Estimates for ideal, clean interfaces

With ML-estimated r2SCAN+rVV10, we obtain for Fd-3m SrPd2(111) on I4/mmm Mn2Au(110) a work of separation per unit area of 1.88 J/m^2. With ML-estimated r2SCAN+rVV10, we obtain for Fm-3m Pt(100) on Fm-3m PaAs(100) a work of separation per unit area of 4.47 J/m^2.